Estimates for ideal, clean interfaces

Pm3̄m NdZn(100)/I4̄ Cu₂ZnGeTe₄(001) / ML-r²SCAN+rVV10 (remark: this method failed a lab check: work of separation) / interfacial work of separation: 2.56 J/m²
Cmcm NiB(111)/Cmcm BaPd(010) / ML-r²SCAN+rVV10 / interfacial work of separation: 1.52 J/m²
P4̄m2 InGaAs₂(100) [zincblende (110)]/Pnma SnSe(100) / ML-r²SCAN+rVV10 / interfacial work of separation: 0.38 J/m²
Pm3̄m NdCd(100)/P3̄m1 AgScSe₂(101̄4) / ML-r²SCAN+rVV10 (remark: this method failed a lab check: work of separation) / interfacial work of separation: 2.07 J/m²
Pnma Nb₂C(100)/C2/c Pd₅B₂(201) / ML-r²SCAN+rVV10 / interfacial work of separation: 3.87 J/m²
Fm-3m LaBi(100) on C2/m TaAs2(20-1) / ML-r²SCAN+rVV10 / interfacial work of separation: 1.4 J/m²
Pm3̄m Sc₃InN(100)/I4/mmm Sr₂ZnN₂(001) / ML-r²SCAN+rVV10 (remark: this method failed a lab check: work of separation) / interfacial work of separation: 1.35 J/m²
Pbcn V2C(111) on Fm-3m Th(111) / ML-r²SCAN+rVV10 / interfacial work of separation: 3.19 J/m²